Estimated by a model fitted to DFT

formula, symmetry, system, method, remark, result
wurtzite GaN, -, complex of a Mn atom occupying a Ga site and substitutional Ti on the Ga sublattice, estimated HSE06, shallow levels aren't counted, transition level above valence band (+2/+1) 0.38 eV
cubic Y2O3, -, Ti substituting for Y next to a Cu interstitial, surrogate HSE06, shallow levels aren't counted, location of ε(0/-1) above the valence band edge 5 eV
MgO, Fm-3m, "complex of an extra, interstitial Cl atom and a H interstitial", estimated HSE06, shallow levels aren't counted, (+2/+1) level measured from the valence band maximum 2.62 eV
β-Si3N4, -, nearest-neighbor pair of a nitrogen vacancy and a S_N substitution, ML-estimated HSE06, shallow levels aren't counted, +2/0 charge-state transition energy above the VBM 2 eV
4H-SiC, -, nearest-neighbor pair of an O_i interstitial and a Sc_Si substitution, surrogate HSE06, shallow levels aren't counted, "-1/-3 level, VBM-referenced 2.93 eV"
zircon (ZrSiO4), -, cadmium-for-zirconium substitution complexed with a vanadium interstitial, ML-HSE06, shallow levels aren't counted, transition level above valence band (0/-1) 4.57 eV
zinc-blende GaP, -, As on Ga's site next to Sb on Ga's site, estimated HSE06, shallow levels aren't counted, +3/+2 thermodynamic level (from VBM) 0.32 eV
zinc-blende SiGe, -, "Ru_Si substitution beside a F atom occupying a Si site, an ordered alloy", surrogate HSE06, shallow levels aren't counted, 0/-1 ionization level above the VBM 0.76 eV